Estimates, from a fitted model

# ML-estimated highest zone-centre phonon frequency [cm⁻¹]
Ca2Sc2Hf2Se9 = 275
Ag2.7Li0.3AsS3 = 413
NaCoOsO4 = 703
Dy2MgMnSi2Ge = 388
LiSCN = 2142
Y2La2As3 = 222
Cs2KIn0.98Ce0.02F6 = 484
Ca0.32MnEr0.68O3 = 668
Re3Ni5 = 259
Sm0.16Yb0.04Pr0.3Sr0.5MnO3 = 668
In0.96Ga0.04As (space group F-43m) = 230
Sr4As1.3P1.3 = 231
Y3Nd5Te12 = 174
Er2BeZn2Te6 = 367
CrInSbO6 = 780
Ca3MgO9Sb2 (space group P-3m1) = 769